Estimates, from a fitted model

For each compound: ML-estimated band gap E_g [eV]; ML-estimated hardness [gigapascals]; ML-estimated bulk modulus [GPa]; ML-estimated thermal conductivity κ [W/(m K)]
In₈S₂.₆₅Te₁₂.₃₅: 1.1, 1.22, 25.1, 0.64
BF: 7.1, 2.19, 5.1, 5.1
Ca₂HfZrO₆: 5.4, 9.5, 155, 3.55
Cu3NbS0.31Te3.69: 1.4, 3.07, 36.0, 2.36
GeRu₀.₆Mo₁.₄O₆: 1.2, 11.2, 187, 5.1
Ca₀.₈₅Sr₀.₁₅YCuS₃: 2.5, 3.02, 65, 1.64
Ir₂.₂₆Ga₀.₇₄O₄: 1.4, 14.4, 271, 10.0
ZnBi2S4: 1.4, 1.37, 36.8, 0.90
BaZnAsCl: 1.5, 2.36, 43.5, 1.45
Zr₀.₈Dy₀.₂CoSb: 0.69, 8.1, 126, 6.6
Ho₂Se₃: 2.0, 2.71, 60, 1.98
BrEu₂.₄Er₀.₆O₄: 2.8, 5.6, 92, 3.37
Ba₁.₆Ca₀.₄Ge: 0.62, 1.52, 27.5, 0.67
TeAs0.92N0.08: 0.69, 1.03, 37.9, 0.89
Rb₀.₇₅K₀.₂₅InS₂: 3.1, 1.27, 26.2, 1.29
Cs₂AgBi(ICl₂)₂: 2.4, 0.78, 23.9, 0.326
RuO5W0.8S0.2 [C2/c]: 1.3, 6.9, 98, 3.55
HgTeCl: 2.2, 0.55, 23.8, 0.54
Te₀.₉As₀.₁ [No. 152]: 0.51, 0.78, 21.2, 1.32
GaSe₀.₁₈Te₀.₈₂: 1.5, 0.93, 34.5, 4.45
Pr₄Ti(SeO)₄: 0.42, 4.36, 79, 1.47
CsSbCl6 [Fm-3m]: 3.4, 0.74, 8.5, 0.79
NaDy₄GaW₂O₁₄: 3.9, 9.4, 153, 1.51
Zn₀.₉Ga₀.₁P₀.₂₄S₀.₇₆: 2.7, 3.56, 76, 5.1
Sn0.7Hg0.3Br2 [Pnma]: 2.9, 0.498, 16.7, 0.485
GaSnAsSe: 0.74, 2.58, 40.3, 4.21
In0.01Sc1.99O3: 6.0, 11.9, 190, 14.2
Ag₀.₈Cu₁.₂₃Zn₁.₀₄Ge₀.₆₆Si₀.₃₁Se₄: 1.6, 2.74, 63, 0.77
Pd0.97S1.25O0.75: 1.2, 4.14, 41.7, 11.5
HoCr0.53Fe0.47O3: 1.9, 11.8, 187, 3.70
Na3Al3Cd2S8: 3.5, 1.66, 38.1, 1.62
Rb₂BaTe₂: 3.3, 0.493, 16.1, 1.37